Sc3S4 (space group Cmmm)
functional: ML-r2SCAN
bulk modulus: 79 GPa

Sc3BiO6(110) (space group Pcca)
functional: ML-r2SCAN
surface energy: 0.87 J/m²